| crystal | space group | system | theory | remark | result |
|---|---|---|---|---|---|
| hexagonal RhNiPt6 | P-6m2, No. 187 | - | ML-r2SCAN meta-GGA | - | G-modulus 60 GPa |
| interface of GaAs0.9375P0.0625 with In0.3125Al0.6875As0.4375P0.5625, strained to In0.8125Al0.1875P (001) | - | - | ML-HSE06 with spin–orbit coupling | this method failed a lab check | conduction band step from GaAs0.9375P0.0625 to In0.3125Al0.6875As0.4375P0.5625 0.3 eV |
| amorphous Al91Si9 oxynitride with 24% N | - | - | ML-r²SCAN with HSE06's shift | a learned potential made the glass; this method failed a lab check | predicted Eg (Tauc) 4.9 eV |
| CsTcO2Cl4 | Cmcm | - | ML-r2SCAN meta-GGA | - | incompressibility 10 GPa |
| orthorhombic Sc2SiSe | Cmcm, No. 63 | (010) surface plane | ML-r²SCAN+rVV10 | - | surface formation energy 0.5 J/m² |
| Sc4Al4Pd3Rh | P63mc | (10-10) surface | ML-r2SCAN meta-GGA | - | ΔE_F* (r2SCAN) -3.0 eV |
| monoclinic Ti2Li3Na5S8 | C2/c, No. 15 | - | ML-r2SCAN meta-GGA | - | average electron effective mass 4 mₑ |
| P-3m1 MgI2(0001) on I41/amd Mg2NF(001) | - | - | ML-r²SCAN+rVV10 with HSE06 band edges | - | valence band step from Mg2NF to MgI2 -2.1 eV |